Estimates, from a fitted model

# ML-estimated bandgap [electron volts]; ML-estimated bulk modulus [GPa]; ML-estimated Young modulus [GPa]
BaSr₄In₄H₆S₁₄, 3.0, 37.3, 48.2
NaSbTe₂O₆, 3.8, 40.6, 59
Tl₂P₃H₃O₁₂, 3.6, 40.7, 52
Rb2Tb4Cu4S9, 1.9, 57, 80
Cs₄HgSe₄H₀.₈K₀.₂O₀.₅ (P2₁/c), 1.7, 15.5, 17.7
NaSbSiS5, 2.4, 22.5, 31.5
CaHoV₂BiO₉, 2.8, 102, 108
CaSmCuS₃ (Pnma), 2.3, 63, 82
Cu₀.₉₂Pb₀.₀₈BiSO, 1.0, 85, 87
Rb₂Gd₂Sb₂Se₉, 1.4, 25.4, 32.4
Cu₃NbS₃.₆₂Se₀.₃₈, 2.5, 44.5, 64
Nb₀.₅V₀.₅FeO₄ (P2/c), 1.5, 182, 174
Y8Nb2I2O13Cl6, 3.3, 63, 86
Cs₃Ga₃Si₇Se₂₀, 2.7, 22.2, 31.9
Mn3(SbSe4)2, 1.0, 35.2, 45.1
GaS₀.₇Se₀.₃ (P6₃/mmc), 2.4, 32.2, 52